Estimates from a network trained on simulations for real and hypothetical materials (not simulated directly)

amorphous Si52Ba35Zr13 oxynitride with 50% N
functional: ML-r2SCAN with HSE06's shift
remark: a learned potential made the glass; this method failed a lab check
estimated Tauc gap: 3.6 eV